Surrogate-model predictions

* trinickel diselenide (101̄1) (R32) covered by platinum(100) (Fm3̄m): ML-r2SCAN+rVV10 W_sep 2.5 J/m2